| Formula | Symmetry | System | Theory | Remark | Result |
|---|---|---|---|---|---|
| amorphous Al₀.₄₉Te₀.₄Si₀.₁₁O₁.₇₆ | - | - | ML-DFT-r2SCAN | a learned potential made the glass | zero-frequency dielectric constant 10.7 |
| Ca₂Y₂Si₄Ni₅Ir₃ | P6₃/mmc | - | ML-DFT-r2SCAN | - | plasma energy 3.26 eV |
| amorphous La72S26Sc2 oxide | - | - | ML-DFT-r2SCAN | a learned potential made the glass | per-atom formation energy -3.28 eV per atom |
| Ba4CuSn11O16 | Pm | - | ML-DFT-HSE06 | - | predicted energy band gap 1.47 eV |
| BaCuIO6 | P312 | N on O's site | ML-r2SCAN with HSE06 band edges | further charges may be stable | transition level ε(−1/0) measured from the VBM 2.51 eV |
| ZnThN2 | Pna21 | N vacancy, in the growth that favours it most | ML-r2SCAN with HSE06 band edges | further charges may be stable | formation energy ΔE_f with the Fermi level at the center of the bandgap 1.17 eV |
| Au3In on InGaP2(001) | - | - | ML-r2SCAN with HSE06 band edges | this method failed a lab check | E_c − E_F at the interface 1.05 eV |
| W₂MoO₉ | Pnma | - | ML-DFT-r2SCAN | without LO-TO splitting | top zone-centre optical mode 1085 cm-1 |
| ZrZn on O-terminated diamond(001) | - | - | ML-r2SCAN with HSE06 band edges | this method failed a lab check | E_c − E_F at the interface 3.26 eV |
| RuNaRb₂Br₆ | P2₁/c | - | ML-r2SCAN+rVV10 | - | hole effective mass m_h* 8.2 m0 |
| ZnMgP₂Se₆ | P2₁ | - | ML-r2SCAN+rVV10 | - | shear modulus of elasticity 17.1 GPa |
| GaRh₆Ti₅ | P6̄ | - | ML-DFT-r2SCAN | - | shear modulus of elasticity 65 GPa |
| Ga₂NiFe | Fm3̄m | - | ML-r2SCAN+rVV10 | - | bulk modulus B 155 GPa |
| (100)-oriented C₆H₈AgBrN₂ surface | P2₁/c | - | ML-DFT-r2SCAN | - | specific surface energy 0.07 J/m2 |
| CuSr₂Po₂F₂ | P4̄m2 | - | ML-DFT-r2SCAN | - | plasma energy 2.85 eV |
| amorphous Sn74Zn18Si8 oxide | - | - | ML-r2SCAN+rVV10 | a learned potential made the glass | energy of formation ΔE_f -1.81 eV per atom |
| GaBO₃ | R3̄c | carriers: electrons | ML-HSE06 with spin-orbit coupling where it matters, over all directions | - | electron band mass 0.49 m0 |
| TaSr₆O₈ | P2₁/c | - | ML-DFT-r2SCAN | - | bulk modulus B 94 GPa |
| amorphous Ge₀.₄₄Ti₀.₃₄Ta₀.₂₂O₂.₁₁ | - | - | ML-r2SCAN+rVV10 | a learned potential made the glass | gravimetric density 4.75 g/cm^3 |
| (011̄8)-oriented VPd₃Te₄ surface | R3m | - | ML-DFT-r2SCAN | - | electron work function 4.92 eV |
| C₁₈H₁₅NO₅ | Cc | - | ML-DFT-r2SCAN | - | hole effective mass m_h* 12.4 m0 |
| BaZr3Zn4SeO10 | P63mc | - | ML-DFT-r2SCAN | - | Tr(κ_L)/3 of the isotopically pure material at 300 K (BTE, r2SCAN functional) 2.30 W/(m·K) |
| ZnV3(P2O7)2 | P21/c | - | ML-DFT-HSE06 | - | predicted energy band gap 2.87 eV |
| Hf2Ga3 on Si(001), with segregated Sc | - | - | ML-r2SCAN with HSE06 band edges | this method failed a lab check | E_c − E_F at the interface 0.27 eV |